Surrogate-model predictions

ML-r2SCAN+rVV10 run on hexagonal YCu5 (10-10)/GaSe (0001) [P63/mmc] interface (remark: this method failed a lab check: work of separation) finished: work of separation = 0.78 J/m²
ML-r2SCAN+rVV10 run on cubic Ni (100)/TaN (10-10) [P-6m2] interface finished: work of separation = 3 J/m²
ML-r2SCAN+rVV10 run on I-42d CuGaSe2(101) on F-43m GaAs(110) finished: work of separation = 0.59 J/m²
ML-r2SCAN+rVV10 run on hexagonal Pt2B (0001)/trigonal Ba5Ta4O15 (0001) interface (remark: this method failed a lab check: work of separation) finished: work of separation = 0.69 J/m²
ML-r2SCAN+rVV10 run on hexagonal Ti2InN (0001)/rhombohedral Ti8C5 (01-15) interface finished: work of separation = 4.04 J/m²
ML-r2SCAN+rVV10 run on Fm-3m GdSb(100) on Aea2 Si2CN4(100) (remark: this method failed a lab check: work of separation) finished: work of separation = 1.39 J/m²
ML-r2SCAN+rVV10 run on cubic Nb (110)/cubic Rh (110) interface finished: work of separation = 5.76 J/m²
ML-r2SCAN+rVV10 run on orthorhombic OsP2 (001)/orthorhombic MgNb2O6 (100) interface finished: work of separation = 1.05 J/m²